| Formula | Space group | Case | Method | Result |
|---|---|---|---|---|
| Y<sub>2</sub>Pt<sub>4</sub>AuZn<sub>3</sub> | P-4m2, #115 | - | ML-r2SCAN | mean interband ε2 from 800 to 2500 nm 41.9 |
| Sr<sub>2</sub>CoGe | R3m, #160 | - | ML-r2SCAN+rVV10 | cohesive energy 3.49 eV/atom |
| Ca<sub>2</sub>Ni<sub>2</sub>Mn | Fdd2, #43 | - | ML-r2SCAN | elastic constant (C11) 94 GPa |
| KLiPbO<sub>3</sub> | C2/m, #12 | - | ML-r2SCAN shifted to the HSE06 gap | refractive index at long wavelengths 1.97 |
| Lu<sub>3</sub>GaO<sub>6</sub> | Pna2<sub>1</sub>, #33 | temp. 300 K | ML-r2SCAN | frequency below which heat is carried (90%) 112 cm-1 |
| Na<sub>2</sub>Ca<sub>3</sub>La<sub>3</sub>AgSe<sub>9</sub> | Cmcm, #63 | - | ML-r2SCAN+rVV10 and r2SCAN | highest polar longitudinal frequency 249 cm-1 |
| Bi5Mn2O12 | C2/m | - | ML-r2SCAN+U | gap slope with pressure 0 meV/GPa |
| Sc<sub>3</sub>Ni<sub>2</sub>IrSn<sub>3</sub> | P-62m, #189 | - | ML-r2SCAN | reflectance (450 nm) 49.9 % |
| La<sub>3</sub>CuN | Pnma, #62 | - | ML-r2SCAN | wavelength (dip in reflectance) 427 nm |
| GaAgSn | F-43m, #216 | - | ML-r2SCAN | reflectance (650 nm) 77.7 % |
| TlRh<sub>5</sub>S<sub>8</sub> | Cm, #8 | - | ML-r2SCAN | vibrational free energy (50 K) 42.9 meV/atom |
| TlMgVBr6 | P312 | - | ML-HSE06 | estimated least direct gap 1.90 eV |
| CsN<sub>2</sub>H<sub>5</sub>S<sub>2</sub>O<sub>6</sub> | P2<sub>1</sub>2<sub>1</sub>2<sub>1</sub>, #19 | - | ML-r2SCAN+rVV10 | estimated least direct gap 6.15 eV |
| In<sub>2</sub>Fe<sub>2</sub>Al<sub>3</sub> | P4/mmm, #123 | - | ML-r2SCAN | largest spin moment within a sphere 2.07 μB |
| CrNiP<sub>2</sub> | Pmc2<sub>1</sub>, #26 | - | ML-r2SCAN | sunlight absorbed by an opaque piece 48.2 % |
| Rb<sub>2</sub>CdSbH | P2<sub>1</sub>/m, #11 | - | ML-r2SCAN + spin-orbit coupling | valence spin splitting coefficient α 0.0000 eV Å |